Surrogate-model predictions

formula & symmetry & system & theory & result \\
\hline
3C-silicon carbide & F4̄3m & Cl–Mn complex (Clᵢ–Mnᵢ) & estimated HSE06 & pairing energy for Clᵢ⁺¹ + Mnᵢ⁰ → (Clᵢ-Mnᵢ)⁺¹ (positive means attraction) 1.03 eV \\
monoclinic hafnium oxide & P2₁/c & Sn–N complex (Sn_Hf–Nᵢ) & ML-estimated HSE06 & pairing energy for neutral defects (positive means attraction) 0.17 eV \\
sapphire (alumina) & - & Ge–Na complex (Ge_Al–Naᵢ) & ML-predicted HSE06 & pairing energy for Ge_Al⁺¹ + Naᵢ⁺¹ → (Ge_Al-Naᵢ)⁺² (positive means attraction) -0.36 eV \\
GaN (gallium nitride) & - & P–Ta complex (P_N–Ta_Ga) & ML-predicted HSE06 & pairing energy for P_N⁰ + Ta_Ga⁺² → (P_N-Ta_Ga)⁺² (positive means attraction) 0.04 eV \\